Neural-network predictions for possibly hypothetical materials

a stack with a mixed oxide of gadolinium (50%) and thulium (50%) between amorphous SiO<sub>2</sub> and amorphous HfO<sub>2</sub> was studied in ML-r2SCAN (remark: a learned potential made the glass; this method failed a lab check; the HfO2 is largely crystalline), where its V<sub>th</sub> shift equals -0.35 V.

a stack with a mixed oxide of silver (75%) and zirconium (25%) between amorphous SiO<sub>2</sub> and amorphous HfO<sub>2</sub> was studied in ML-r2SCAN (remark: a learned potential made the glass; this method failed a lab check; the HfO2 is largely crystalline), where its V<sub>th</sub> shift equals -0.84 V.